Approximate values from a learned model for possibly hypothetical materials (not calculations).

With ML-DFT-r2SCAN, we obtain for NbPtSi on ZnSe(001) a γ_int of 1.38 J m-2. With ML-DFT-r2SCAN, we obtain for a CdLu2Te4(110) slab in Pnma, No. 62 an ionisation energy of 5.43 eV.